Machine-learning estimates, not calculations

Fd-3m HfMo2(100) on Fm-3m RbCl(100) by surrogate r²SCAN+rVV10 (remark: this method failed a lab check: work of separation) -> work per unit area to separate the interface into two free surfaces 0.7 J/m^2
F-43m BeSe(110) on R-3c TeO3(01-12) by surrogate r²SCAN+rVV10 -> work per unit area to separate the interface into two free surfaces 1.8 J/m^2
P63/mmc Os(0001) on Im-3m Ta(100) by surrogate r²SCAN+rVV10 -> work per unit area to separate the interface into two free surfaces 5.5 J/m^2
I41/amd Mg2NF(001) on P42/mnm FeF2(001) by surrogate r²SCAN+rVV10 -> work per unit area to separate the interface into two free surfaces 1.3 J/m^2